Output of a DFT surrogate for real and hypothetical materials (not calculations):

We ran ML-r2SCAN+rVV10 on trigonal calcium metaantimonate (11-20)/cubic gallium arsenide (111)B (remark: this method failed a lab check) and found that its work of separation is 1.39 J/m².

When cubic strontium titanate (100)/tetragonal MnGa (001) is calculated with ML-r2SCAN+rVV10 (remark: this method failed a lab check), the work of separation is 2.49 J/m².

We ran ML-r2SCAN+rVV10 on Fd-3m MgCu2(100) on I41/amd BaCu2O2(112) (remark: this method failed a lab check) and found that its work of separation is 1.98 J/m².

We ran ML-r2SCAN+rVV10 on olivine-type beryllium aluminate (101)/monoclinic niobium pentoxide (100) (remark: this method failed a lab check) and found that its work of separation is 1.80 J/m².